Estimated by a model fitted to DFT

gallium mononitride, titanium–titanium complex (Ti_{Ga}–Ti_{Ga}) by ML-estimated HSE06 hybrid DFT (remark: shallow levels aren't counted) → transition level above valence band (+2/+1) 2.23 eV
sapphire (aluminum(III) oxide), molybdenum–phosphorus complex (Mo_{Al}–P_{Al}) by ML-predicted HSE06 hybrid DFT (remark: shallow levels aren't counted) → transition level above valence band (+1/0) 4.58 eV
germanium, indium–chromium complex (In_{Ge}–Cr_{i}) by ML-HSE06 hybrid DFT (remark: shallow levels aren't counted) → transition level above valence band (+1/0) 0.41 eV
m-hafnium(IV) oxide, carbon–copper complex (C_{i}–Cu_{i}) by surrogate HSE06 hybrid DFT (remark: shallow levels aren't counted) → transition level above valence band (+1/-1) 3.26 eV
tetragonal hafnium(IV) silicate (space group #141), fluorine–rhenium complex (F_{O}–Re_{Si}) by ML-HSE06 hybrid DFT (remark: shallow levels aren't counted) → transition level above valence band (+3/+2) 2.26 eV
cadmium(II) telluride, iodine–vacancy complex (I_{Te}–V_{Te}) by ML-HSE06 hybrid DFT (remark: shallow levels aren't counted) → transition level above valence band (+3/+1) 0.79 eV
monoclinic ordered Hf0.5Zr0.5O2 (space group #7), bromine–yttrium complex (Br_{O}–Y_{Zr}), ordered alloy phase by surrogate HSE06 hybrid DFT (remark: shallow levels aren't counted) → transition level above valence band (+3/+2) 0.39 eV
wurtzite beryllium monoxide, fluorine–germanium complex (F_{O}–Ge_{Be}) by ML-estimated HSE06 hybrid DFT (remark: shallow levels aren't counted) → transition level above valence band (+1/-1) 6.63 eV
zinc monoselenide, gallium–zirconium complex (Ga_{Se}–Zr_{Zn}) by ML-HSE06 hybrid DFT (remark: shallow levels aren't counted) → transition level above valence band (+2/+1) 0.28 eV
monoclinic zirconium(IV) oxide, germanium–rhenium complex (Ge_{Zr}–Re_{Zr}) by surrogate HSE06 hybrid DFT (remark: shallow levels aren't counted) → transition level above valence band (-3/-4) 5.19 eV
alpha-quartz silicon(IV) oxide (space group #154), interstitial potassium adjacent to interstitial vanadium by ML-estimated HSE06 hybrid DFT (remark: shallow levels aren't counted) → transition level above valence band (+3/+2) 2.66 eV
4H-SiC (space group P63mc), Al on Si's site next to Be on C's site by ML-HSE06 hybrid DFT (remark: shallow levels aren't counted) → transition level above valence band (-1/-2) 1.77 eV
rutile titanium(IV) oxide (space group #136), rhenium–silicon complex (Re_{Ti}–Si_{Ti}) by estimated HSE06 hybrid DFT (remark: shallow levels aren't counted) → transition level above valence band (+2/+1) 2.55 eV
monoclinic indium gallium zinc oxide (space group #10), calcium–titanium complex (Ca_{In}–Ti_{Ga}), ordered alloy phase by surrogate HSE06 hybrid DFT (remark: shallow levels aren't counted) → transition level above valence band (+1/0) 0.15 eV
2H-moly disulfide, beryllium–sodium complex (Be_{Mo}–Na_{Mo}) by ML-predicted HSE06 hybrid DFT (remark: shallow levels aren't counted) → transition level above valence band (-1/-2) 0.77 eV
rhombohedral lanthanum aluminium oxide (space group #167), vacancy–nickel complex (V_{Al}–Ni_{i}) by ML-estimated HSE06 hybrid DFT (remark: shallow levels aren't counted) → transition level above valence band (-1/-2) 2.99 eV
gallium monophosphide, tantalum–oxygen complex (Ta_{Ga}–O_{i}) by ML-predicted HSE06 hybrid DFT (remark: shallow levels aren't counted) → transition level above valence band (+1/0) 1.24 eV
elemental silicon, tungsten–manganese complex (W_{Si}–Mn_{i}) by ML-HSE06 hybrid DFT (remark: shallow levels aren't counted) → transition level above valence band (+2/+1) 0.3 eV
β-gallium sesquioxide, aluminum–nitrogen complex (Al_{Ga}–N_{O}) by ML-predicted HSE06 hybrid DFT (remark: shallow levels aren't counted) → transition level above valence band (+1/0) 1.67 eV
h-boron nitride, iron–lithium complex (Fe_{i}–Li_{i}) by ML-HSE06 hybrid DFT (remark: shallow levels aren't counted) → transition level above valence band (+2/+1) 2.06 eV
magnesium monoxide, potassium–vacancy complex (K_{Mg}–V_{O}) by surrogate HSE06 hybrid DFT (remark: shallow levels aren't counted) → transition level above valence band (+1/0) 3.38 eV
C (space group Fd-3m), interstitial F next to interstitial O by estimated HSE06 hybrid DFT (remark: shallow levels aren't counted) → transition level above valence band (0/-1) 0.43 eV
gallium monoarsenide, germanium–potassium complex (Ge_{Ga}–K_{i}) by ML-estimated HSE06 hybrid DFT (remark: shallow levels aren't counted) → transition level above valence band (+2/0) 1.23 eV
bixbyite In2O3 (space group Ia-3), interstitial Cu next to interstitial vanadium (V, which isn't a vacancy) by surrogate HSE06 hybrid DFT (remark: shallow levels aren't counted) → transition level above valence band (+1/0) 2.51 eV
gallium(III) antimonide, gallium–phosphorus complex (Ga_{Sb}–P_{Sb}) by ML-predicted HSE06 hybrid DFT (remark: shallow levels aren't counted) → transition level above valence band (-1/-2) 0.26 eV
zinc-blende AlAs (space group F-43m), O on As's site next to Sr on Al's site by surrogate HSE06 hybrid DFT (remark: shallow levels aren't counted) → transition level above valence band (-1/-2) 1.83 eV
tetragonal rutile tin(IV) oxide, hafnium–nitrogen complex (Hf_{Sn}–N_{O}) by ML-HSE06 hybrid DFT (remark: shallow levels aren't counted) → transition level above valence band (0/-1) 2.42 eV
beta-trisilicon tetranitride, magnesium–potassium complex (Mg_{Si}–K_{i}) by surrogate HSE06 hybrid DFT (remark: shallow levels aren't counted) → transition level above valence band (0/-1) 0.91 eV
tetragonal zirconium(IV) silicate (space group #141), niobium–copper complex (Nb_{Si}–Cu_{i}) by surrogate HSE06 hybrid DFT (remark: shallow levels aren't counted) → transition level above valence band (0/-1) 5.46 eV
aluminium nitride, arsenic–yttrium complex (As_{Al}–Y_{Al}) by surrogate HSE06 hybrid DFT (remark: shallow levels aren't counted) → transition level above valence band (0/-2) 4.86 eV